# Neural-network predictions

CuHf on amorphous Al2O3
functional: ML-r2SCAN
remark: a learned potential made the glass
unrelaxed work of separation: 2.9 J m-2

crystalline Nb3MoC4 on a HfSiO4 substrate
functional: ML-r2SCAN
remark: a learned potential made the glass
unrelaxed work of separation: 1.0 J m-2